| Compound | Symmetry | Functional | G [GPa] |
|---|---|---|---|
| Sr3Ca3MnAuO12 | P3m1 | ML-DFT (r2SCAN) | 46 |
| PrSiP3 | Pna2_1 | ML-DFT (r2SCAN) | 43 |
| Ti6O7 (titanium oxide) | R-3 | ML-DFT (r2SCAN) | 109 |
| La9CoGe8Pd6Rh | P1 | ML-r2SCAN+rVV10 | 31 |